Machine-learning estimates, not calculations

With surrogate r2SCAN+rVV10, we obtain for orthorhombic PbCl$_{2}$ (100)/tetragonal K$_{2}$MgH$_{4}$ (001) a work of separation of 0.2 J/m². With surrogate r2SCAN+rVV10, we obtain for LaInO$_{3}$ (100) (orthorhombic perovskite type) covered by Al (111) (remark: this method failed a lab check: a work of adhesion's change between two substrates) a work of separation of 1.6 J/m².